Surrogate-model predictions

I4/mmm ZrAl3(001) on P6/mmm SrAg5(0001) | ML-predicted r2SCAN+rVV10 | ideal work of separation (W_sep) 2.32 J m-2